Q: What does ML-r²SCAN+rVV10 give for HgPdCl6 (C2, No. 5)?
A: The hole density of states mass is 4.7 m_e.

Task: estimate the ML-r²SCAN+rVV10 result for FrSr5CaP4 (P1).
Answer: hole density of states mass 3.84 m_e

Q: What does ML-r²SCAN+U give for Cu2TiMo2O8 (P-1)?
A: The hole density of states mass is 5.2 m_e.

Task: estimate the ML-r2SCAN meta-GGA result for Ag5Po2F13 (C2/m, No. 12).
Answer: hole density of states mass 13.3 m_e

Q: What does ML-r²SCAN+rVV10 give for Ba2Ga2Se3S2 (P-3m1, No. 164)?
A: The hole density of states mass is 2.19 m_e.

Task: estimate the ML-r2SCAN meta-GGA result for Y6MoW2O18 (P312, No. 149).
Answer: hole density of states mass 7.9 m_e

Q: What does ML-r²SCAN+U give for Fe(NH3)2TaO4 (Pnma, No. 62)?
A: The hole density of states mass is 4.6 m_e.

Task: estimate the ML-r²SCAN+rVV10 result for Ca3Al2O6 (tricalcium aluminate) (R-3m, No. 166).
Answer: hole density of states mass 2.61 m_e

Q: What does ML-r²SCAN+rVV10 give for CuCeS4 (C2/m, No. 12)?
A: The hole density of states mass is 3.58 m_e.

Task: estimate the ML-r²SCAN+rVV10 result for Cs2MgCl4 (I4/mmm, No. 139).
Answer: hole density of states mass 7.6 m_e

Task: estimate the ML-r²SCAN+rVV10 result for RuBr2Cl2 (Cmmm, No. 65).
Answer: hole density of states mass 3.35 m_e

Task: estimate the ML-r²SCAN+rVV10 result for GaGeSe3 (P-31m, No. 162).
Answer: hole density of states mass 4.1 m_e

Q: What does ML-r²SCAN+rVV10 give for Tl3LaY2Te6 (C2/m)?
A: The hole density of states mass is 0.227 m_e.

Q: What does ML-r2SCAN meta-GGA give for Cs3GeF7 (P4/mbm, No. 127)?
A: The hole density of states mass is 9.7 m_e.

Q: What does ML-r²SCAN+rVV10 give for Rb3TaTe4 (I-43m, No. 217)?
A: The hole density of states mass is 1.73 m_e.

Q: What does ML-r²SCAN+rVV10 give for K2PaBr6 (P2_1/c, No. 14)?
A: The hole density of states mass is 21.0 m_e.

Q: What does ML-r2SCAN meta-GGA give for YSi3O (Pm, No. 6)?
A: The hole density of states mass is 1.15 m_e.

Task: estimate the ML-r²SCAN+U result for K3GeF7 (I4/mmm).
Answer: hole density of states mass 12.9 m_e

Q: What does ML-r2SCAN meta-GGA give for CaBSe2(SeH) (P2_1/c, No. 14)?
A: The hole density of states mass is 1.37 m_e.

Q: What does ML-r2SCAN meta-GGA give for Ti15TcS32 (Cm, No. 8)?
A: The hole density of states mass is 1.79 m_e.

Task: estimate the ML-r2SCAN meta-GGA result for Rb2SiO2Se (Pmma, No. 51).
Answer: hole density of states mass 6.5 m_e

Task: estimate the ML-r2SCAN meta-GGA result for SiScF6 (P-1, No. 2).
Answer: hole density of states mass 11.6 m_e

Task: estimate the ML-r²SCAN+rVV10 result for CsLiZnPo2 (I-4m2, No. 119).
Answer: hole density of states mass 1.63 m_e

Task: estimate the ML-r²SCAN+rVV10 result for Na3LaY2Te6 (C2/m).
Answer: hole density of states mass 1.15 m_e

Task: estimate the ML-r2SCAN meta-GGA result for Zn(PO3)2 (Pa-3, No. 205).
Answer: hole density of states mass 12.6 m_e

Q: What does ML-r²SCAN+rVV10 give for TlIn2AcBr6 (R3)?
A: The hole density of states mass is 4.0 m_e.

Task: estimate the ML-r2SCAN meta-GGA result for KSnF5 (C2/c, No. 15).
Answer: hole density of states mass 16.5 m_e

Q: What does ML-r²SCAN+rVV10 give for Pr3N2Cl3 (Cmcm, No. 63)?
A: The hole density of states mass is 5.2 m_e.

Q: What does ML-r2SCAN meta-GGA give for Ti2Pt2AuBi (I-42d, No. 122)?
A: The hole density of states mass is 3.74 m_e.

Task: estimate the ML-r2SCAN meta-GGA result for LiBaZr2F11 (I4/m, No. 87).
Answer: hole density of states mass 16.5 m_e

Task: estimate the ML-r2SCAN meta-GGA result for Cs3LuSb2O6 (P-3m1, No. 164).
Answer: hole density of states mass 1.67 m_e

Task: estimate the ML-r2SCAN meta-GGA result for K2Ca2CeO6 (C2/m, No. 12).
Answer: hole density of states mass 6.7 m_e